crystal & symmetry & system & functional & remark & result \\
\hline
Ni3Al/a-ZrO2 gate stack & - & - & ML-r²SCAN & a learned potential made the glass; this method failed a lab check & effective gate work function φm,eff 4.2 eV \\
CuPd(110) on B2O3(01−11) (trigonal boria structure) & - & - & ML-r2SCAN+rVV10 with HSE06 band edges & - & electron Schottky barrier 3.5 eV \\
Zr4AgMn2Zn & R-3m & - & ML-r²SCAN & - & formation energy per atom -0.1 eV/atom \\
(010) Ho2Rh2Bi surface & Cmmm & - & an ML model of the study of adsorption in HSE06+D4 (starting from r2SCAN's structures) & - & Cl adsorption energy (HSE06+D4) -2.2 eV \\
2L-ZrTiTe4 & - & - & ML-r2SCAN+rVV10 & this method failed a lab check & reversible work of separation per unit interface area 0.34 J/m^2 \\
(100) Bi4CaO8 surface & P-1 & - & ML-r²SCAN & - & IP 4.7 eV \\
CaPbSnSe3 & P21 & - & ML-r2SCAN+rVV10 & - & bulk elastic modulus 42 GPa \\
(110) Sr2MnF6 surface & P42/mnm & - & ML-r2SCAN+U & - & surface energy σ 0.5 J/m^2 \\
Bi (0001)/PtSi (011) & - & - & ML-r2SCAN+rVV10 & this method failed a lab check & interfacial cleavage energy 0.9 J/m^2 \\
(010) K4SrCdPo4 surface & I222 & - & ML-r2SCAN+rVV10 & - & IP 3.9 eV \\
Mn2Ir2Ge & Immm & (100) surface & ML-r²SCAN & - & surface energy σ 1.7 J/m^2 \\
non-crystalline SiMgSrAlOxNy (Si:Mg:Sr:Al = 71:11:10:8, O:N = 60:40) & - & - & ML-r2SCAN+rVV10 & a learned potential made the glass & formation energy E_f -2.2 eV/atom \\
Na2Gd2B2SeO10 & P21/c & - & ML-r²SCAN & - & estimated bandgap 3.1 eV \\
Ca2LuAg2Si2S & R-3m & - & ML-r²SCAN & - & estimated bandgap 0.0 eV \\
Cu3Au(111) on Mo-ended Mo3Si(001) (A15 structure) & - & - & ML-r2SCAN+rVV10 & this method failed a lab check & interfacial cleavage energy 3.2 J/m^2 \\
cubic AlAs (110) deposited on trigonal Se (10-10) & - & - & ML-r2SCAN+rVV10 with HSE06 band edges & - & valence band offset Ev(AlAs) − Ev(Se) -0.2 eV \\
Ba2Sc5Se9(SeHg) & P21/c & - & ML-r²SCAN & - & average electron effective mass 1.7 mₑ \\
GaHf3N5 & Cmcm & neutral N vacancy defect, under nitrogen-rich conditions & ML-r²SCAN & - & formation enthalpy 2.2 eV \\
interface of In0.4375Al0.3125Ga0.25As with GaSb0.375As0.625, (110) orientation, at the in-plane lattice constant of InP & - & - & ML-HSE06 + SOC & this method failed a lab check & conduction band offset Ec(GaAs0.625Sb0.375) − Ec(In0.4375Al0.3125Ga0.25As) 0.0 eV \\
Ca11InSb6Pd17 & P1 & - & ML-r²SCAN & without LO-TO splitting & top zone-centre optical mode 229 1/cm \\
non-crystalline Te0.85Ge0.15O2 & - & - & ML-r2SCAN+rVV10 & a learned potential made the glass & formation energy E_f -1.2 eV/atom \\
RbMg6(BF4)F12 & C2/m & - & ML-HSE06 & - & estimated bandgap 8.9 eV \\
MnCoO2 & P63/mmc & - & ML-r2SCAN, quasi-harmonic to first order & - & average linear CTE at 300 K (r2SCAN) 10 ×10⁻⁶ K⁻¹ \\
MgZnBeS3 & Cm & temperature: 300 & ML-r2SCAN+rVV10 & - & r2SCAN-BTE orientationally averaged lattice thermal conductivity at 300 K in the isotopically pure limit 17 W/m·K \\
CoAl (110)/LaInO3 (100) & - & - & ML-r2SCAN+rVV10 & this method failed a lab check & interfacial cleavage energy 2.0 J/m^2 \\
TlZn5F11 & C2/m & Tl hopping between interstitial positions, ion charge: 1, path: the easiest & ML-r2SCAN+rVV10 on a learned potential's paths & - & migration barrier Em 0.4 eV \\
(130) LiSnCl3 surface & Cmcm & - & ML-r2SCAN+rVV10 & - & IP 6.3 eV \\
1L PbI2 supported on NbS2 & - & - & ML-r2SCAN+rVV10 with HSE06 band edges & this method failed a lab check & electron Schottky barrier 1.9 eV \\
Sn(100) on CuAlO2(01−12) (delafossite structure) & - & - & ML-r2SCAN+rVV10 with HSE06 band edges & - & electron Schottky barrier 1.6 eV \\
Y2NiAl3 & P21/m & - & ML-r²SCAN & - & rigidity modulus 50 GPa \\
Ti & P63/mmc & dilute Rh impurity & ML-r²SCAN & - & solution energy E_sol (elemental solute reference) -0.9 eV \\
Al3Ti8O16 & P-4m2 & - & ML-GW (G0W0@HSE06) & - & estimated bandgap 1.3 eV \\